# Estimates from a network trained on simulations for known or invented materials

## UO2(SO4) (C2/m), P on S's site
an ML model of the study of a defect (r²SCAN, against HSE06's band edges) results
remark: further charges may be stable
formation energy of the defect with the Fermi level at mid-gap, under growth conditions that favour it: 1.35 eV